Estimated by a model fitted to DFT

ML-estimated r2SCAN+rVV10 predicts that cubic Li$_3$Sb (111)/rhombohedral CaMgC$_2$O$_6$ (10$\bar{1}$4) has a work of separation per unit area of 0.78 J m-2.
ML-estimated r2SCAN+rVV10 predicts that P21/c Pd7Se2(001) on Fddd Ag2SO4(011) (remark: this method failed a lab check: work of separation) has a work of separation per unit area of 1.28 J m-2.
ML-estimated r2SCAN+rVV10 predicts that tetragonal MoSi$_2$ (110)/tetragonal Ti$_4$O$_5$ (101) has a work of separation per unit area of 3.35 J m-2.
ML-estimated r2SCAN+rVV10 predicts that tetragonal LuVO$_4$ (100)/trigonal La$_2$O$_2$S (0001) has a work of separation per unit area of 0.92 J m-2.
ML-estimated r2SCAN+rVV10 gives Pd (111) on a CdF$_2$ (111) substrate (remark: this method failed a lab check: a work of adhesion's change between two substrates) an interface separation energy of 0.89 J m-2.
ML-estimated r2SCAN+rVV10 predicts that fcc Au (111)/hexagonal Sc$_5$Si$_3$ (10$\bar{1}$0) has a work of separation per unit area of 3.54 J m-2.
ML-estimated r2SCAN+rVV10 gives L21 Co$_2$FeAl (100)/tetragonal Ba$_2$OTe (001) (remark: this method failed a lab check: work of separation) a work of separation per unit area of 0.98 J m-2.
ML-estimated r2SCAN+rVV10 predicts that orthorhombic Cr$_3$C$_2$ (101)/hexagonal Sm (0001) has a work of separation per unit area of 3.63 J m-2.
ML-estimated r2SCAN+rVV10 predicts that orthorhombic Fe$_3$C (010)/cubic SrTl (110) has a work of separation per unit area of 1.99 J m-2.
ML-estimated r2SCAN+rVV10 gives P4/nmm BiOCl(001) on Fm-3m AgBr(100) a work of separation per unit area of 0.52 J m-2.
ML-estimated r2SCAN+rVV10 predicts that C15 NdMg$_2$ (100)/orthorhombic YGe$_3$ (010) has a work of separation per unit area of 2.67 J m-2.
ML-estimated r2SCAN+rVV10 gives F-43m InP(100) on P-42m AgIn5Se8(001) a work of separation per unit area of 1 J m-2.
ML-estimated r2SCAN+rVV10 gives I4/mcm Ta2Ni(211) on Pnnm CaCl2(110) (remark: this method failed a lab check: work of separation) a work of separation per unit area of 0.77 J m-2.
ML-estimated r2SCAN+rVV10 gives C15 LuIr$_2$ (100)/cubic TiCoSb (100) (remark: this method failed a lab check: work of separation) a work of separation per unit area of 3.34 J m-2.
ML-estimated r2SCAN+rVV10 predicts that hexagonal Ti$_2$InN (0001)/PbFCl-type LaSF (001) (remark: this method failed a lab check: work of separation) has a work of separation per unit area of 2.27 J m-2.
ML-estimated r2SCAN+rVV10 gives cubic GeTe (110)/orthorhombic MgTe$_2$O$_5$ (110) a work of separation per unit area of 0.4 J m-2.
ML-estimated r2SCAN+rVV10 gives tetragonal BaS$_3$ (100)/tetragonal Ba$_2$ZnN$_2$ (101) a work of separation per unit area of 0.7 J m-2.
ML-estimated r2SCAN+rVV10 gives cubic SrPd$_2$ (100)/cubic LaMg (110) a work of separation per unit area of 2.33 J m-2.
ML-estimated r2SCAN+rVV10 gives P63/mmc Dy(10-11) on I4/mmm Mn2Au(001) a work of separation per unit area of 2.98 J m-2.
ML-estimated r2SCAN+rVV10 predicts that CaCu5-type ThIr$_5$ (10$\bar{1}$0)/cubic NbC (100) has a work of separation per unit area of 3.08 J m-2.
ML-estimated r2SCAN+rVV10 predicts that hexagonal Pd$_2$Si (10$\bar{1}$0)/wurtz-stannite Cu$_2$CdSiSe$_4$ (110) (remark: this method failed a lab check: work of separation) has a work of separation per unit area of 1.04 J m-2.
ML-estimated r2SCAN+rVV10 gives cubic LaSn$_3$ (100)/trigonal Ho$_2$O$_2$Se (0001) (remark: this method failed a lab check: work of separation) a work of separation per unit area of 1 J m-2.
ML-estimated r2SCAN+rVV10 predicts that I4/mmm Pa(110) on P4/mmm MnPt(101) has a work of separation per unit area of 3.84 J m-2.
ML-estimated r2SCAN+rVV10 gives bcc Na (100)/cubic GeTe (111) (remark: this method failed a lab check: work of separation) a work of separation per unit area of 0.9 J m-2.
ML-estimated r2SCAN+rVV10 gives cubic Nb$_3$Pt (110)/hexagonal WB$_2$ (0001) a work of separation per unit area of 5.07 J m-2.
ML-estimated r2SCAN+rVV10 predicts that Pm-3m MgAg(110) on Im-3m Ta(100) has a work of separation per unit area of 2.61 J m-2.
ML-estimated r2SCAN+rVV10 predicts that Pmn21 Ag3PS4(100) on F-43m ScAuSn(110) has a work of separation per unit area of 1.52 J m-2.
ML-estimated r2SCAN+rVV10 predicts that orthorhombic perovskite NaMgF$_3$ (001)/TiO$_2$ (100) [P4$_2$/mnm] has a work of separation per unit area of 1.42 J m-2.
ML-estimated r2SCAN+rVV10 predicts that C15 NdPt$_2$ (110)/orthorhombic Bi$_2$SiO$_5$ (100) (remark: this method failed a lab check: work of separation) has a work of separation per unit area of 2.45 J m-2.
ML-estimated r2SCAN+rVV10 predicts that Heusler Co$_2$FeSi (111)/bcc Na (111) has a work of separation per unit area of 1.62 J m-2.
ML-estimated r2SCAN+rVV10 predicts that P63/mmc Re(10-11) on I-4 Ni3P(110) has a work of separation per unit area of 3.99 J m-2.
ML-estimated r2SCAN+rVV10 predicts that cubic RuAl (111)/cubic Nb$_3$Sn (111) has a work of separation per unit area of 5.9 J m-2.